Machine-learning estimates, not calculations

| compound | functional | remark | W_sep [J m⁻²] |
|---|---|---|---|
| P63/mmc SrIn2P2(0001) on P21/m HfSe3(10-1) | ML-estimated r²SCAN+rVV10 | - | 1.1 |
| Y(0001) in contact with polar orthorhombic hafnia-structured ZrO2(110) | ML-estimated r²SCAN+rVV10 | this method failed a lab check: a work of adhesion's change between two substrates | 2.4 |
| Au(111) in contact with VB(111) | ML-estimated r²SCAN+rVV10 | this method has passed no lab check, and failed one on pairs that react | 3 |
| Ni3B(010) (Pnma) with a TaN(100) (Fm-3m) overlayer | ML-estimated r²SCAN+rVV10 | - | 3.9 |
| Pb(001) in contact with NbB(111) | ML-estimated r²SCAN+rVV10 | this method has passed no lab check, and failed one on pairs that react | 1.8 |
| P42/mnm TaO2(101) on Pm-3m VRh3(110) | ML-estimated r²SCAN+rVV10 | - | 3.2 |
| Fm-3m Ir(100) on Fm-3m ThSe(100) | ML-estimated r²SCAN+rVV10 | - | 3.7 |
| YSi(010) (Cmcm) with a MoB2(01-12) (R-3m) overlayer | ML-estimated r²SCAN+rVV10 | - | 2.5 |